At the ML-r2SCAN+rVV10 level, hexagonal C(0001) grown on orthorhombic Sb₂Se₃(101), coincidence cell 2 (remark: this method failed a lab check) shows a work of separation of 0.20 J/m². According to ML-r2SCAN with HSE06 band edges, Si on Zn's site in SrZn2Si2O7 [Cmcm] (in the growth that favours it most) (remark: further charges may be stable) has a formation energy with Fermi level in mid gap of 0.06 eV.